Estimated by a model fitted to DFT

* diamond, Cu interstitial next to the O_C substitutional defect: ML-HSE06 (remark: shallow levels aren't counted) 0/-1 level relative to the VBM 3.2 eV
* wurtzite GaN, Mg_Ga-Co_i pair: estimated HSE06 (remark: shallow levels aren't counted) +1/0 charge-state transition energy above the VBM 1.94 eV
* wurtzite BeO, Si occupying one Be site paired with substitutional Hf on the Be site at nearest-neighbour distance: ML-HSE06 (remark: shallow levels aren't counted) ε(-3/-4) above the valence band maximum 9.24 eV
* bixbyite Sc2O3, Mg at a site normally held by Sc adjacent to a single Ga atom replacing O: surrogate HSE06 (remark: shallow levels aren't counted) E(+4/+2) − E_VBM 2.18 eV
* anatase TiO2, 1NN complex of Co at an interstitial site with a single Y atom replacing Ti: ML-estimated HSE06 (remark: shallow levels aren't counted) thermodynamic charge transition level (+3/+2) from the valence band 0.74 eV
* zinc-blende GaP, complex of substitutional Te on the P site and vanadium at an interstitial site: ML-HSE06 hybrid DFT (remark: shallow levels aren't counted) charge-state transition level (+/0) referenced to the VBM 2.09 eV
* baddeleyite (ZrO2), complex of a single Ni interstitial and Ba on the Zr sublattice at nearest-neighbour separation: ML-predicted HSE06 (remark: shallow levels aren't counted) transition level above valence band (+2/+1) 1.11 eV
* 4H-SiC [P63mc], F_i-Fe_i pair: surrogate HSE06 (remark: shallow levels aren't counted) ε(0/-1) above the valence band maximum 2.68 eV
* alpha-Al2O3 [R-3c], vacancy left by a missing O atom next to the Cu interstitial: ML-HSE06 (remark: shallow levels aren't counted) energy of the +1/0 transition above the valence band top 6.73 eV
* c-Si, interstitial Ni atom with the Si vacancy as its nearest neighbour: ML-predicted HSE06 (remark: shallow levels aren't counted) (0/-1) level measured from the valence band maximum 0.57 eV
* Hf0.5Zr0.5O2 in hafnia's polar orthorhombic form, with Hf and Zr in alternate (001) planes, Na substituting for Zr directly beside Al substituting for Zr: estimated HSE06 (remark: shallow levels aren't counted) thermodynamic charge transition level (0/-1) from the valence band 1.06 eV
* wurtzite AlN, Li substituting for Al in the first coordination shell of substitutional Sn on the Al site: ML-estimated HSE06 (remark: shallow levels aren't counted) location of ε(+2/+1) above the valence band edge 0 eV
* monoclinic HfO2, complex of Ta on the Hf site and a Be atom at an interstitial site: ML-estimated HSE06 (remark: shallow levels aren't counted) location of ε(0/-1) above the valence band edge 5.15 eV
* rhombohedral LaAlO3, Sc on La's site next to a vacancy of La: ML-estimated HSE06 (remark: shallow levels aren't counted) E(-2/-3) − E_VBM 0.9 eV
* tetragonal GeO₂, interstitial hydrogen atom next to an interstitial vanadium atom: ML-predicted DFT-HSE06 (remark: shallow levels aren't counted) trap level Et − Ev (0/1+) 3.46 eV
* zircon, ZrSiO4, first-neighbour pair formed by Ga substituting for Si and substitutional Na on the Zr site: estimated HSE06 (remark: shallow levels aren't counted) transition level above valence band (+1/0) 0.34 eV
* h-BN, C on B's site next to F on N's site: surrogate HSE06 (remark: shallow levels aren't counted) +1/0 charge-state transition energy above the VBM 3.6 eV
* α-quartz SiO2, complex of Ge at a site normally held by Si and the P-on-O substitution at nearest-neighbour separation: ML-HSE06 (remark: shallow levels aren't counted) transition level above valence band (+4/+3) 0.08 eV
* zinc-blende GaAs, complex of a vacancy on the Ga sublattice and the La_Ga substitutional defect at nearest-neighbour separation: surrogate HSE06 (remark: shallow levels aren't counted) transition level above valence band (-2/-3) 0.75 eV
* tetragonal SrTiO3 [I4/mcm], K_Sr-Mg_Ti pair: ML-HSE06 (remark: shallow levels aren't counted) -1/-3 level, VBM-referenced 0.84 eV
* tungstenite (WS2) [P63/mmc], nearest-neighbour pair of a single P atom replacing S and Ge substituting for W: ML-estimated HSE06 (remark: shallow levels aren't counted) transition level above valence band (0/-1) 0.26 eV
* cubic CeO2, 1NN complex of one W atom in place of a host Ce atom with Ca occupying one Ce site: estimated HSE06 (remark: shallow levels aren't counted) +2/0 ionization level above the VBM 0.78 eV
* β-Si3N4, one O atom in an interstitial position immediately neighbouring substitutional Al on the Si site: estimated HSE06 (remark: shallow levels aren't counted) thermodynamic +1/0 level above the valence band 0.15 eV
* rutile SnO2 [P42/mnm], C on the O site paired with an extra, interstitial Li atom: surrogate HSE06 (remark: shallow levels aren't counted) transition level above valence band (+7/+5) 0.89 eV